Estimates, from a fitted model

Each compound, then its ML-estimated fundamental band gap [electron-volts]
MnGe₀.₉Sn₀.₁N₂ 2.45
LaAlZnSe4 2.65
CuIn₀.₈₈Al₀.₁₂Te₂ 1.09
hexagonal Mo₀.₉₆Nb₀.₀₄S₂ (P6₃/mmc, hexagonal) 1.82
SmIn₀.₄Sc₀.₆O₃ 4.62
RbMoF7 4.24
Bi₂As₄I₂SO₂₁ 3.60
Pr₂Ru₂S₀.₁O₆.₉ 0.32